Estimates, from a fitted model

Table. ML-estimated band gap [eV].
SiCuCSH3Br3 3.01
P2S7.95Pb3Se0.05 2.35
LiAs3PbS6 1.93
Ca5Sn2As6 0.71
Ca2MgP2 2.07
Cs3Ba2Tl2B9O20 3.13
K3S2F15 8.34
GaCl2.8Br0.2 5.37
SrSc2Se4 1.81
ZnGaAsS 2.12
Cs3Sb0.8Bi1.2Cl9 2.83
Hf2Sc3Ag3Ge3S16 1.82
Cs2HInI6 1.99
AlFeSb3S7 1.02
Ga2K2S5 2.99
Na2Ba3(P2O7)2 6.57
Cu0.9Ag0.1InTe2 0.96
Li3La3CdTe6Se 1.58
Rb3Ce1.88Sb0.12Br9 3.19
FeIn2PbS5 1.13
AlS2BrN2 2.91
GdCdIO2 (P2_1/m) 3.62
Li2ZnSiS4 3.96
Mg4As2Cl3 2.51
GaPW2O10 4.15
CsInSn2Se0.12S5.88 2.44
Li2HgSnSe4 1.50
RbAlS2 4.57
LiY2AgTe4 (I-42d) 1.30
EuGe2O2N1.5P0.5 1.95
Y3W(ClO2)3 (P63/m) 3.71
AgAs0.2Sb0.8S2 1.76